A fitted model's guesses for real and hypothetical materials (not first-principles results):

Ba2NdCoO5 [P21] by ML-DD-r2SCANH (remark: 4f levels left out) -> predicted band gap 3.68 eV
CsTlSeO3 [#164] by an ML model of an optimally tuned hybrid with spin-orbit coupling -> predicted band gap 4.78 eV
barium gallium protactinium oxide (Ba2GaPaO6) [#225] by ML-HSE06 -> predicted band gap 5.26 eV
indium tin telluride (InSn4Te8) [#160] by ML-HSE06 -> predicted band gap 0.00 eV